junction between In0.5Al0.125Ga0.375Sb and InAs, (001) orientation, at the in-plane lattice constant of GaSb / ML-HSE06 + spin-orbit coupling (remark: this method failed a lab check) / conduction band step from In0.5Al0.125Ga0.375Sb to InAs: -0.9 eV